Surrogate-model predictions

ML-predicted HSE06 run on Hf1 O4 Zr1 (Pc), defect pair of interstitial Be and W replacing Hf (Be_i–W_Hf), an ordered alloy (remark: shallow levels aren't counted) finished: donor level (0/1+) above Ev = 4.25 eV
surrogate HSE06 run on diamond (C), defect pair of interstitial Na and a substitutional As impurity (Na_i–As_C) (remark: shallow levels aren't counted) finished: double donor level (1+/2+) above Ev = 3.44 eV
estimated HSE06 run on anatase TiO2, defect pair of the Ti self-interstitial and interstitial Na (Ti_i–Na_i) (remark: shallow levels aren't counted) finished: transition level (3+/4+) above Ev = 3.25 eV
surrogate HSE06 run on hexagonal GaN, defect pair of Cd replacing Ga and Ag replacing Ga (CdGa–AgGa) (remark: shallow levels aren't counted) finished: donor level (0/1+) above Ev = 0.08 eV
ML-predicted HSE06 run on 3C-SiC (F-43m), defect pair of interstitial F and Bi replacing Si (F_i–Bi_Si) (remark: shallow levels aren't counted) finished: transition level (0/2+) above Ev = 0.26 eV
surrogate HSE06 run on sapphire (Al2O3), defect pair of Ta replacing Al and P replacing O (TaAl–PO) (remark: shallow levels aren't counted) finished: double acceptor level (2−/1−) above Ev = 7.69 eV
surrogate HSE06 run on monoclinic HfO2, defect pair of the O self-interstitial and In replacing Hf (O_i–In_Hf) (remark: shallow levels aren't counted) finished: donor level (0/1+) above Ev = 1.25 eV
ML-HSE06 run on Mg1 O1 (Fm-3m), defect pair of Zr replacing Mg and Ge replacing Mg (ZrMg–GeMg) (remark: shallow levels aren't counted) finished: donor level (0/1+) above Ev = 5.15 eV
ML-HSE06 run on wurtzite AlN (P63mc), defect pair of Mn replacing Al and Mg replacing Al (MnAl–MgAl) (remark: shallow levels aren't counted) finished: acceptor level (1−/0) above Ev = 1.84 eV
ML-predicted HSE06 run on monoclinic ZrO2, defect pair of interstitial Li and interstitial Cr (Li_i–Cr_i) (remark: shallow levels aren't counted) finished: acceptor level (1−/0) above Ev = 4.94 eV
ML-predicted HSE06 run on beta-Ga2O3 (C2/m), Cl on O's site next to Si on O's site (remark: shallow levels aren't counted) finished: transition level (1−/1+) above Ev = 3.25 eV
estimated HSE06 run on alpha-quartz SiO2, defect pair of Mg replacing Si and Li replacing Si (MgSi–LiSi) (remark: shallow levels aren't counted) finished: donor level (0/1+) above Ev = 1.52 eV
estimated HSE06 run on Ga1 In1 O4 Zn1 (P2/m), defect pair of Zr replacing Ga and K replacing Ga (ZrGa–KGa), an ordered alloy (remark: shallow levels aren't counted) finished: double donor level (1+/2+) above Ev = 0.09 eV
ML-HSE06 run on 2H-MoS2, defect pair of W replacing Mo and Al replacing Mo (WMo–AlMo) (remark: shallow levels aren't counted) finished: triple acceptor level (3−/2−) above Ev = 1.07 eV